cubic intermetallic ZrRhPdSn in F4̄3m by ML-r²SCAN -> estimated band gap E_g 0.00 eV
cubic barium tin ruthenium oxide (Ba₂SnRuO₆) in Fm3̄m by ML-r²SCAN -> estimated band gap E_g 0.08 eV